Estimates, from a fitted model

Columns: ML-estimated lattice constant a [ångströms]; ML-estimated Young's modulus [GPa]; ML-estimated Debye temperature [K]; ML-estimated formation enthalpy [eV atom⁻¹]; ML-estimated average volume per atom [Å³/atom]
Rb3BiSe3 (P213, #198), 10.6, 19.9, 132, -1.05, 37.2
GeRbS7Tb3 (P63), 9.7, 72, 268, -1.82, 22.8
V2SnIr (P63/mmc, #194), 4.97, 188, 312, -0.35, 15.46
TbSi2W2C (P4/mmm, #123), 4.24, 250, 364, -0.45, 15.27
Sr0.95Eu0.05BiAu (P63/mmc), 4.91, 60, 161, -0.75, 28.8
LiCuPdF6 (P6322), 4.93, 64, 330, -1.97, 11.39
CeCdIn (P-62m), 7.6, 81, 208, -0.49, 27.0
NiN2 (Pa-3, #205), 4.57, 357, 668, 0.22, 8.13
Cr2Br3N (I41/a, #88), 7.1, 45.0, 220, -0.84, 21.6
Al7F12Cl2 (P-6), 8.7, 37.3, 294, -2.92, 15.51
ZrCuGeP (P4/nmm, #129), 3.64, 196, 449, -0.78, 15.83
Co6P4Sr (P-6m2, #187), 7.6, 237, 477, -0.68, 12.70
Nb2VSi (Pm-3n, #223), 4.87, 244, 403, -0.44, 15.58
Nb0.9Ta0.1Te2 (P-3m1, #164), 3.78, 62, 183, -0.50, 26.1
InFeNi2 (Fm-3m), 5.87, 105, 274, -0.15, 13.42
Zr5Al1.6Si1.4 (P63/mcm, #193), 7.9, 184, 382, -0.72, 19.63
NdB2N2 (P4/mbm, #127), 5.52, 244, 579, -1.23, 10.92
TbV2Fe10 (I4/mmm, #139), 9.0, 182, 394, -0.06, 13.20
EuBaAsCl (P4/nmm, #129), 4.69, 48.9, 196, -2.03, 31.7
ErBOs4 (P6/mmm, #191), 6.04, 279, 308, -0.22, 14.71
MgAgIBr (Fm-3m, #225), 6.13, 26.9, 148, -1.03, 27.6
AsMgRb (P4/nmm), 4.61, 43.1, 256, -0.80, 28.7